{"compound": "tetragonal InNiCuZr₂", "space_group": "#119", "method": "ML-r2SCAN", "visible light transmission (VLT) through a 10 nm film [%]": 23.2}
{"compound": "tetragonal BaIn₃Sn₄", "space_group": "#123", "method": "ML-r2SCAN", "visible light transmission (VLT) through a 10 nm film [%]": 16.1}
{"compound": "Au5Zn4Si", "space_group": "P4/mmm", "method": "ML-r2SCAN", "visible light transmission (VLT) through a 10 nm film [%]": 19.9}
{"compound": "orthorhombic ScTa₃At₆C₂", "space_group": "#47", "method": "ML-r2SCAN", "visible light transmission (VLT) through a 10 nm film [%]": 46.8}
{"compound": "ScLa6Ga5", "space_group": "Immm", "method": "ML-r2SCAN", "visible light transmission (VLT) through a 10 nm film [%]": 19.0}
{"compound": "tetragonal Sb₄CoPt₃", "space_group": "#139", "method": "ML-r2SCAN", "visible light transmission (VLT) through a 10 nm film [%]": 21.5}
{"compound": "rhombohedral La₂Mg₁₅Ag₂", "space_group": "#166", "method": "ML-r2SCAN", "visible light transmission (VLT) through a 10 nm film [%]": 24.2}
{"compound": "Y2Ga3Pt", "space_group": "R-3m", "method": "ML-r2SCAN", "visible light transmission (VLT) through a 10 nm film [%]": 26.7}
{"compound": "tetragonal Ba₂CaMg", "space_group": "#123", "method": "ML-r2SCAN", "visible light transmission (VLT) through a 10 nm film [%]": 51.1}
{"compound": "rhombohedral MnFe₆NiIr₇W", "space_group": "#148", "method": "ML-r2SCAN", "visible light transmission (VLT) through a 10 nm film [%]": 11.5}
{"compound": "rhombohedral Ti₆AsPPd", "space_group": "#160", "method": "ML-r2SCAN", "visible light transmission (VLT) through a 10 nm film [%]": 23.2}
{"compound": "tetragonal BaNiCuGa₂", "space_group": "#119", "method": "ML-r2SCAN", "visible light transmission (VLT) through a 10 nm film [%]": 33.5}